Task: estimate the ML-r2SCAN result for a (0001) slab of Al₂Zr₈C₃N₃ (space group P3̄m1, #164).
Answer: work function 4.3 eV

Q: What does ML-r²SCAN+rVV10 give for the (02-21) surface of PuCl2 (space group P-3m1)?
A: The work function is 3.6 eV.

Q: What does ML-r²SCAN+rVV10 with HSE06 band edges give for a nitrogen dopant on an arsenic site in Ba₃Si₂As₄ (space group C2/c, #15) (remark: further charges may be stable)?
A: The transition level above valence band (+1/0) is 0.2 eV.

Q: What does ML-RPBE give for a (110) slab of NiTbGe (space group I4₁md, #109)?
A: The adsorption energy of C by RPBE is 2.2 eV.